Properties predicted by machine learning for known or invented materials (not first-principles results):

We ran ML-r2SCAN on V4GaC2Mg (P-6m2) and found that its interband contribution to ε_2 at 5 eV is 13.8.